ML-r2SCAN predicts that RbBaSc5Se8S8 in C2/m has an average phonon frequency of 180 cm-1.
ML-r2SCAN gives Ho5Tl4B7 in Cmce an average phonon frequency of 294 cm-1.
ML-r2SCAN predicts that InZrTaN4 in Imma has an average phonon frequency of 357 cm-1.
ML-r²SCAN+U gives Ba4CoNbSe8 in Cmmm an average phonon frequency of 117 cm-1.
ML-r²SCAN+rVV10 predicts that FeNbS5 in P21/m has an average phonon frequency of 240 cm-1.
ML-r2SCAN predicts that Ac10Mn13N18 in I-43m has an average phonon frequency of 273 cm-1.
ML-r2SCAN predicts that CdGeAsN in Cc has an average phonon frequency of 253 cm-1.
ML-r²SCAN+rVV10 predicts that ScCu(CO3)(OH) in P63/m has an average phonon frequency of 639 cm-1.